Ti10Ge3 (10-14) (P-3) was studied in ML-r²SCAN, where its E_surf equals 1.97 J m-2.
Within ML-r2SCAN+rVV10, ML InSe/Pb(110) is found to have an unrelaxed W_sep of 0.35 J m-2.
Within ML-r²SCAN, Ag2Cu2NbTi (31-42) (R32) is found to have an E_vac − E_F of 4.19 eV.
Within ML-HSE06, amorphous Sb12Ge27Si17S44 (remark: a learned potential made the glass) is found to have an estimated gap without tail states of 2.02 eV.
BaI2 (Pnma) was studied in ML-r2SCAN+rVV10, where its bulk modulus B equals 21.8 GPa.
Within ML-r2SCAN with HSE06 band edges, S on Mg's site in Y2MgS4 (Pnma) (remark: further charges may be stable) is found to have an E(1+/0) - E_VBM of 1.00 eV.
the Si-ended Ti3SiC2(0001)–Ni(111) interface was studied in ML-r2SCAN+rVV10 (remark: this method failed a lab check), where its interfacial cleavage energy equals 4.45 J m-2.
Within ML-r²SCAN, a-SiO2/(In,Bi)O_x/a-HfO2 (In:Bi = 50:50 in the interlayer) (remark: a learned potential made the glass; this method failed a lab check; the HfO2 is largely crystalline) is found to have a change in threshold voltage of -0.467 V.
Within ML-G0W0 with spin-orbit coupling, Dy8Sb7TaO32 (P-1) (remark: 4f levels left out) is found to have an estimated energy band gap of 5.11 eV.
A neutral carbon vacancy in PdC10N2H10Cl2 (P-1) (C-rich) was studied in ML-r2SCAN+rVV10, where its energy of formation equals 0.58 eV.
Within ML-r²SCAN, Ti10BiSb6Ir3 (Fmm2) is found to have a bulk modulus B of 128 GPa.
Within ML-r2SCAN+rVV10, silicon boron barium germanium oxide glass (Si0.48B0.35Ba0.1Ge0.07O1.725) (remark: a learned potential made the glass) is found to have a Young's modulus E of 44.4 GPa.
Within ML-r2SCAN0, Ga4Pb3O9 (Cmm2) (remark: without LO-TO splitting) is found to have a highest optical phonon frequency at Γ of 812 cm-1.
Within ML-G0W0 with spin-orbit coupling, PbInAlS7 (P3m1) is found to have an estimated energy band gap of 1.44 eV.
Within ML-HSE06 + spin-orbit coupling, the GaAs0.3125Sb0.6875/MgSe0.4375Te0.5625 interface, (001) orientation, at the in-plane lattice constant of GaAs0.5Sb0.5 (remark: this method failed a lab check) is found to have a valence band lineup (GaAs0.3125Sb0.6875 measured from MgSe0.4375Te0.5625) of 1.42 eV.
Within ML-r2SCAN+rVV10 with HSE06 band edges, hexagonal Nb5N6(0001) on PbFCl-type NdSF(001) (remark: this method failed a lab check; 4f levels left out) is found to have an electron barrier height of -0.37 eV.
Within ML-r²SCAN, ZnBaTe2O7 (Ama2) (remark: without LO-TO splitting) is found to have a highest optical phonon frequency at Γ of 763 cm-1.
Ta31.9Y4.8O16.5N46.9 glass was studied in ML-r2SCAN+rVV10 (remark: a learned potential made the glass), where its material density equals 8.95 g/cm3.
Within ML-DD-RSH-CAM, a substitutional zinc impurity at the thallium site in Tl2Te5O13 (P-1) (remark: further charges may be stable) is found to have an E(0/1-) - E_VBM of 1.12 eV.
the Au2Ga–AlN(10-10) interface was studied in ML-r²SCAN, where its interfacial energy per unit area (γ_int) equals 1.38 J m-2.
Within ML-r2SCAN+rVV10, C14H28Co3N6O20P4 (P2_1) is found to have an estimated energy band gap of 1.66 eV.
The (01-18) surface of SrAl3Ge2 (R-3m) was studied in ML-r²SCAN, where its E_surf equals 0.63 J m-2.
Within ML-r²SCAN, U4TeGe (P4/mcc) is found to have an estimated energy band gap of 0.00 eV.
Within ML-r2SCANh, Zr2Mg3O7 (I4_1/acd) (remark: without LO-TO splitting) is found to have a highest optical phonon frequency at Γ of 786 cm-1.
Within ML-r2SCAN+rVV10, a film of 2H-AgAlO2(10-10) on tetragonal Ga2AsP(001) [zincblende (100)] (remark: this method failed a lab check) is found to have a work of separation (WoS) of 0.75 J m-2.
Within ML-r²SCAN, GeRu2O5 (Pmn2_1) is found to have a r2SCAN plasma frequency of 1.39 eV.
ML phosphorene/Cu(110) was studied in ML-r2SCAN+rVV10 with HSE06 band edges (remark: this method failed a lab check), where its electron barrier height equals 0.44 eV.
Imm2 SrSi6N8(010) on R-3m NaHoS2(10-11) was studied in ML-r2SCAN+rVV10 with HSE06 band edges (remark: 4f levels left out), where its valence band lineup (SrSi6N8 measured from NaHoS2) equals 0.03 eV.
Within ML-r2SCAN with hybrid band edges, an a-Sc0.8Al0.2O1.5/ML WS2 stack (remark: a learned potential made the glass; this method failed a lab check) is found to have a conduction band lineup (Sc0.8Al0.2O1.5 measured from WS2) of 2.37 eV.
HoFe4As (F-43m) was studied in ML-r²SCAN, where its enthalpy of formation equals -0.16 eV/atom.
Within ML-r2SCAN+rVV10, monolayer PtS2 on Sc(10-10) is found to have an unrelaxed W_sep of 6.65 J m-2.
a solid solution of molybdenum in palladium at a temperature of 600 K was studied in ML-r²SCAN, where its Gibbs energy of GB segregation equals -0.17 eV.